Cs2RbInF6 [#13] | ML-HSE06 | estimated bandgap energy 7.41 eV
BeSiN$_{2}$ [No. 33], native nitrogen interstitial (N$_{i}$) | ML-r2SCAN with HSE06 band edges (remark: further charges may be stable) | charge-state transition level (0/+1) referenced to the VBM 2.42 eV
Ni$_{4}$Ir$_{2}$In$_{2}$C [No. 123] | ML-r2SCAN (remark: without LO-TO splitting) | highest optical phonon frequency at Γ 618 cm⁻¹
Fm-3m ZrO2(110) on P4/ncc Sr3SiO5(110) | ML-r2SCAN+rVV10 (remark: this method failed a lab check) | interfacial work of separation 1.60 J/m^2
Cs$_{2}$Pb(SO$_{3}$)$_{2}$ [No. 166] | ML-r2SCAN | effective mass of electrons 0.81 mₑ
LaCr2P2 [I4/mmm] | ML-r2SCAN | free-carrier plasma frequency 2.92 eV
Cs$_{4}$Bi$_{2}$Te$_{5}$O [No. 1] | ML-r2SCAN+rVV10 | estimated bandgap energy 1.06 eV
TiSb2 on Si(111) | ML-r2SCAN with HSE06 band edges (remark: this method failed a lab check) | n-type barrier height 0.42 eV